NiCaO2 (space group Cmcm), Li interstitial (Li_i), in the growth that favours it most by ML-r²SCAN with HSE06 band edges (remark: further charges may be stable) → defect formation enthalpy with the Fermi energy at midgap 2.07 eV
MgK2S2 (space group Ibam), S self-interstitial (S_i), in the growth that favours it most by ML-r²SCAN with HSE06 band edges (remark: further charges may be stable) → defect formation enthalpy with the Fermi energy at midgap 0.97 eV
HgCs4As2 (space group R-3m), Cs-site vacancy (VCs), in the growth that favours it most by ML-r²SCAN+rVV10 with HSE06 band edges (remark: further charges may be stable) → defect formation enthalpy with the Fermi energy at midgap 0.98 eV
thallium selenate (space group P-31c), Tl-site vacancy (VTl), in the growth that favours it most by ML-r²SCAN with HSE06 band edges (remark: further charges may be stable) → defect formation enthalpy with the Fermi energy at midgap 0.11 eV